Predictions of a model fitted to DFT (not simulated directly).

Tl2Zr5 (space group R-3m, #166), neutral V_Tl defect, μ_Tl at the Tl-rich limit | ML-r2SCAN meta-GGA | defect formation enthalpy ΔHf 2.86 eV
Zr2InN (space group P63/mmc), neutral N vacancy, N-rich | ML-r2SCAN meta-GGA | defect formation enthalpy ΔHf 4.61 eV
CsTaTe3 (space group P63/mmc), neutral Te vacancy, Te-rich | ML-r2SCAN+rVV10 | defect formation enthalpy ΔHf 1.43 eV
La4S (space group P-421c), neutral S vacancy, S-rich | ML-r2SCAN meta-GGA | defect formation enthalpy ΔHf 4.99 eV
GaSc2FeCoO7 (space group Pmma, #51), neutral V_O defect, μ_O at the O-rich limit | ML-r2SCAN+U | defect formation enthalpy ΔHf 4.98 eV
YNi4In (space group Cmmm), neutral Ni vacancy, Ni-rich | ML-r2SCAN meta-GGA | defect formation enthalpy ΔHf 0.96 eV
NbFeTe4 (space group Pmn21, #31), neutral V_Fe defect, μ_Fe at the Fe-rich limit | ML-r2SCAN+rVV10 | defect formation enthalpy ΔHf 1.06 eV
Cs3GeS3 (space group C2/m, #12), neutral V_S defect, μ_S at the S-rich limit | ML-r2SCAN meta-GGA | defect formation enthalpy ΔHf 2.39 eV
NiLaO (space group P4/nmm, #129), neutral V_O defect, μ_O at the O-rich limit | ML-r2SCAN meta-GGA | defect formation enthalpy ΔHf 5.95 eV
Ag3SmSe3 (space group R-3, #148), neutral V_Ag defect, μ_Ag at the Ag-rich limit | ML-r2SCAN+rVV10 | defect formation enthalpy ΔHf 0.65 eV
Hf4CaO8 (space group P-1, #2), neutral V_O defect, μ_O at the O-rich limit | ML-r2SCAN+U | defect formation enthalpy ΔHf 6.61 eV
Ta4N (space group R-3m), neutral N vacancy, N-rich | ML-r2SCAN meta-GGA | defect formation enthalpy ΔHf 3.35 eV